{"formula": "HgLaNiSO6", "sg": "P1", "xc": "ML-r2SCAN+U shifted to the HSE06 gap", "refractive index at 589 nm": 2.07}
{"formula": "C₈H₁₆CuN₂O₅", "sg": "Pmmn, orthorhombic", "xc": "ML-r2SCAN+rVV10 shifted to the HSE06 gap", "refractive index at 589 nm": 1.63}
{"formula": "CaBO₂I", "sg": "Cmcm, orthorhombic", "xc": "ML-r2SCAN shifted to the HSE06 gap", "refractive index at 589 nm": 1.84}
{"formula": "ZrLi₂S₃", "sg": "R3̄m, rhombohedral", "xc": "ML-r2SCAN shifted to the HSE06 gap", "refractive index at 589 nm": 2.87}
{"formula": "CeRb₂Cl₆", "sg": "P3̄m1, trigonal", "xc": "ML-r2SCAN+rVV10 shifted to the HSE06 gap", "refractive index at 589 nm": 1.85}
{"formula": "BiAu₂Cs₄P", "sg": "P2₁, monoclinic", "xc": "ML-r2SCAN+rVV10 shifted to the HSE06 gap", "refractive index at 589 nm": 3.50}
{"formula": "MgNaK₃Cl₆", "sg": "R3̄c, rhombohedral", "xc": "ML-r2SCAN+rVV10 shifted to the HSE06 gap", "refractive index at 589 nm": 1.63}
{"formula": "ZnKCl₂F", "sg": "P2₁/m, monoclinic", "xc": "ML-r2SCAN+rVV10 shifted to the HSE06 gap", "refractive index at 589 nm": 1.62}
{"formula": "C₈H₈Ag₂N₆O₁₁Cr", "sg": "P1̄, triclinic", "xc": "ML-r2SCAN+rVV10 shifted to the HSE06 gap", "refractive index at 589 nm": 1.92}
{"formula": "LaCu₂Rb₂Br₆", "sg": "C2/m, monoclinic", "xc": "ML-r2SCAN+rVV10 shifted to the HSE06 gap", "refractive index at 589 nm": 1.98}
{"formula": "Ru₂Zn₉Gd₃O₁₆", "sg": "P2, monoclinic", "xc": "ML-r2SCAN shifted to the HSE06 gap", "refractive index at 589 nm": 2.27}
{"formula": "GaRbSe₂", "sg": "C2/c, monoclinic", "xc": "ML-r2SCAN+rVV10 shifted to the HSE06 gap", "refractive index at 589 nm": 2.27}
{"formula": "TlCuPS3", "sg": "P21/c", "xc": "ML-r2SCAN shifted to the HSE06 gap with spin–orbit coupling", "refractive index at 589 nm": 2.72}
{"formula": "CaAsGaO₆", "sg": "C2/c, monoclinic", "xc": "ML-r2SCAN+U shifted to the HSE06 gap", "refractive index at 589 nm": 1.86}
{"formula": "K₈GeSe₆", "sg": "R3̄, rhombohedral", "xc": "ML-r2SCAN shifted to the HSE06 gap", "refractive index at 589 nm": 2.11}
{"formula": "UFeCa₃S₆", "sg": "R3̄c, rhombohedral", "xc": "ML-r2SCAN+rVV10 shifted to the HSE06 gap", "refractive index at 589 nm": 2.68}
{"formula": "InBa₂SbO₆", "sg": "C2/m, monoclinic", "xc": "ML-r2SCAN shifted to the HSE06 gap", "refractive index at 589 nm": 2.02}
{"formula": "Ba₉Sb₂Te₃As₃S₄", "sg": "P1̄, triclinic", "xc": "ML-r2SCAN+rVV10 shifted to the HSE06 gap", "refractive index at 589 nm": 3.00}
{"formula": "SrPu2Tl4PbS8", "sg": "P-1", "xc": "ML-r2SCAN+rVV10 shifted to the HSE06 gap", "refractive index at 589 nm": 2.98}
{"formula": "CuK₃O₄", "sg": "P1̄, triclinic", "xc": "ML-r2SCAN shifted to the HSE06 gap", "refractive index at 589 nm": 1.95}
{"formula": "BiBe₂Lu₃S₈", "sg": "Fd3̄m, cubic", "xc": "ML-r2SCAN shifted to the HSE06 gap", "refractive index at 589 nm": 2.79}
{"formula": "AuTl₄I₂Br", "sg": "P2/m, monoclinic", "xc": "ML-r2SCAN+rVV10 shifted to the HSE06 gap", "refractive index at 589 nm": 3.11}
{"formula": "ZrLiCsSe₃", "sg": "Cmcm, orthorhombic", "xc": "ML-r2SCAN+rVV10 shifted to the HSE06 gap", "refractive index at 589 nm": 3.00}
{"formula": "C16H16Ta2O10Be", "sg": "P1", "xc": "ML-r2SCAN+rVV10 shifted to the HSE06 gap", "refractive index at 589 nm": 1.84}
{"formula": "AcSbO₄", "sg": "P2₁/c, monoclinic", "xc": "ML-r2SCAN shifted to the HSE06 gap", "refractive index at 589 nm": 1.94}
{"formula": "V₂TaCaO₈", "sg": "P1, triclinic", "xc": "ML-r2SCAN+U shifted to the HSE06 gap", "refractive index at 589 nm": 2.30}
{"formula": "CrZrS₆", "sg": "Pm, monoclinic", "xc": "ML-r2SCAN+rVV10 shifted to the HSE06 gap", "refractive index at 589 nm": 3.31}
{"formula": "NpSrO₃", "sg": "Imma, orthorhombic", "xc": "ML-r2SCAN shifted to the HSE06 gap", "refractive index at 589 nm": 2.06}
{"formula": "UTlRbO₄", "sg": "I4mm, tetragonal", "xc": "ML-r2SCAN shifted to the HSE06 gap", "refractive index at 589 nm": 2.06}
{"formula": "K₃Ge₂Nb₃O₁₃", "sg": "P6̄2m, hexagonal", "xc": "ML-r2SCAN shifted to the HSE06 gap", "refractive index at 589 nm": 2.04}
{"formula": "Nb₆LuCl₁₈", "sg": "R3̄, rhombohedral", "xc": "ML-r2SCAN+rVV10 shifted to the HSE06 gap", "refractive index at 589 nm": 2.21}
{"formula": "CdCaBaCl₆", "sg": "P3̄1c, trigonal", "xc": "ML-r2SCAN+rVV10 shifted to the HSE06 gap", "refractive index at 589 nm": 1.72}